Estimates, from a fitted model

Each compound, then its ML-estimated static dielectric constant
Lu2O7Zr2 is 34.8
KBiWSO8 [I41/a] is 21.8
CuGaHO5Si is 7.8
Ba2Y0.94Dy0.06NbCe0.016O6.032 is 42.8
EuNbO6Ti is 33.8
CaGa2O8Si2 [#62] is 8.0
Cs3Se2BrO7 is 6.6
Ba2HoNbCe0.0176Sm0.0004O6.036 is 39.7